Estimates for ideal, clean interfaces

Calculations on a film of delafossite PtCoO2(11-20) on face-centered cubic Pt(110) with ML-r2SCAN+rVV10 yield a work of separation of 2.74 J/m². Calculations on a film of monoclinic Ni3Sn4(100) on hexagonal WC(10-10) with ML-r2SCAN+rVV10 yield a work of separation of 3.28 J/m². With ML-r2SCAN+rVV10, we obtain for a film of α-Ti3SiC2(0001) on orthorhombic PbBr2(001) (remark: this method failed a lab check: work of separation) a work of separation of 2.17 J/m². Calculations on a film of tetragonal MnAl(001) on stannite-type Cu2CdSnTe4(101) with ML-r2SCAN+rVV10 (remark: this method failed a lab check: work of separation) yield a work of separation of 1.97 J/m². With ML-r2SCAN+rVV10, we obtain for a film of hexagonal Be(0001) on CaF2-type NiSi2(111) a work of separation of 2 J/m². With ML-r2SCAN+rVV10, we obtain for a film of cubic YPt3(110) on trigonal SnSe2(0001) (remark: this method failed a lab check: work of separation) a work of separation of 1.88 J/m². Calculations on a film of bcc Cs(110) on orthorhombic FeAl3Si2(110) with ML-r2SCAN+rVV10 yield a work of separation of 0.92 J/m². With ML-r2SCAN+rVV10, we obtain for a film of rhombohedral TlBiTe2(01-12) on C54 RuAl2(001) a work of separation of 1.37 J/m². With ML-r2SCAN+rVV10, we obtain for Sc(0001) on SnO2(110) (rutile structure) (remark: this method failed a lab check: a work of adhesion's change between two substrates) a work of separation of 4.8 J/m². Calculations on a film of hexagonal MoP(0001) on rutile-type IrO2(100) with ML-r2SCAN+rVV10 yield a work of separation of 4.56 J/m². With ML-r2SCAN+rVV10, we obtain for P63/mmc Co(0001) on Fm-3m NiSi2(111) a work of separation of 3.43 J/m². With ML-r2SCAN+rVV10, we obtain for a film of cubic CsBr(110) on cubic GeTe(100) a work of separation of 0.25 J/m². Calculations on a film of orthorhombic MgB4(100) on cubic ZnTe(111)B with ML-r2SCAN+rVV10 yield a work of separation of 0.81 J/m². Calculations on Pnma SrSnO3(001) on Pnma Sb2Se3(100) with ML-r2SCAN+rVV10 yield a work of separation of 0.62 J/m². With ML-r2SCAN+rVV10, we obtain for delafossite-structured PtCoO2(11−20) with an Al(111) overlayer (remark: this method has passed no lab check, and failed one on pairs that react) a work of separation of 3.31 J/m². With ML-r2SCAN+rVV10, we obtain for a film of cubic CoGa(110) on tetragonal CuGaSe2(110) (remark: this method failed a lab check: work of separation) a work of separation of 1.15 J/m².